Estimates, from a fitted model

# ML-estimated elastic constant C13 [gigapascals]
PrNiAu5 | 98
GdSi2 | 71
CoIF (P4/nmm) | 11.3
InSbS4 | 18.6
YbNi12 | 122
HfO1.21Se0.79 | 76
Co4Pd3F20 | 33.9
Ce2Dy3 | 18.9
Ba3NaTe3F13 | 25.3
La2Mo3Ir2O15 | 86
LuMg2 | 25.4
RbCeSe1.9Te0.1 | 17.4
Si2Br2O3 | 7.8
Lu0.9Sm0.1 | 27.1
S0.02Te0.98 | 25.0
KAgSeO4 (P63) | 25.7